Values estimated by a neural network for known or invented materials (not first-principles results)

- K3Mg2HF6 (I4/mmm): ML-r2SCAN enthalpy of formation -3.04 eV per atom
- TiAl2–Cd2SeTe(001) interface: ML-r2SCAN γ_int 0.73 J/m²
- Hf dissolved in Ti at 900 K: ML-r2SCAN grain boundary segregation free energy -0.14 eV
- PdBi2 contact to GaS monolayer: ML-r2SCAN+rVV10 with HSE06 band edges (remark: this method failed a lab check) Schottky barrier height for electrons 0.38 eV